Machine-learning estimates, not calculations

| Compound | Functional | Remark | W$_{sep}$ [J m-2] |
|---|---|---|---|
| W(110) [Im$\bar{3}$m] on top of FeSi(100) [P2$_{1}$3] | estimated r2SCAN+rVV10 | this method failed a lab check: work of separation | 5.05 |
| CdSe(0001)A [P6$_{3}$mc] on top of BaTe$_{2}$(100) [I4/mcm] | estimated r2SCAN+rVV10 | - | 0.6 |